crystal, symmetry, system, method, result
SnNp6O2F22, No. 186, -, ML-r²SCAN, predicted E_gap 0.88 eV
Mg11Ta4O21, P-3c1, -, ML-r²SCAN+U, electron effective mass 2.38 m_e
Sc2SiTe, No. 194, -, "ML-r²SCAN, quasi-harmonic to first order", r²SCAN orientation-averaged coefficient of linear thermal expansion at 300 K 11.3 ×10⁻⁶ K⁻¹
W2UTe5I, No. 59, -, ML-HSE06, predicted E_gap 0.86 eV
Bi3SbO7, No. 63, "Bi vacancy (Va_{Bi}) diffusion, ion charge: 3, path: the easiest", ML-HSE06 on a learned potential's paths, migration barrier 2.05 eV
lanthanum gold tin selenide (La3AuSnSe7), No. 173, -, ML-r²SCAN+rVV10, bulk modulus B 56 GPa
Be8Si7GeAs16, I-4, (105) surface, ML-r²SCAN, surface formation energy 1.07 J/m^2
(10-11)-oriented Nb7CrB28Os7 surface, No. 187, -, ML-r²SCAN, surface formation energy 2.97 J/m^2